Learned estimates of DFT results for known or invented materials (not calculations).

FeBe$_3$ (P3m1) by ML-r2SCAN -> ħω_p 2.89 eV